ScAl2MoO6 (P43212) | ML-r2SCAN+U | incompressibility 207 GPa
Ga2Sn2Ge3Sb5Au3 (P3m1, no. 156) | ML-DFT (r2SCAN) | formation energy per atom -0.02 eV atom⁻¹